Neural-network predictions for real and hypothetical materials:

When amorphous Ga0.18Ge0.32Te0.45Se0.05 is calculated with ML-r²SCAN with HSE06's shift (remark: a learned potential made the glass; this method failed a lab check), the estimated Tauc optical gap is 0.60 eV.
We ran ML-r²SCAN with HSE06's shift on amorphous Zr0.76Hf0.12Ba0.12O1.88 (remark: a learned potential made the glass; this method failed a lab check) and found that its estimated Tauc optical gap is 5.19 eV.
When amorphous Ga0.16B0.01S0.83 is calculated with ML-r²SCAN with HSE06's shift (remark: a learned potential made the glass; this method failed a lab check), the estimated Tauc optical gap is 2.04 eV.
We ran ML-r²SCAN with HSE06's shift on amorphous HfAlSiZrOxNy (Hf:Al:Si:Zr = 59:34:4:3, O:N = 83:17) (remark: a learned potential made the glass; this method failed a lab check) and found that its estimated Tauc optical gap is 4.29 eV.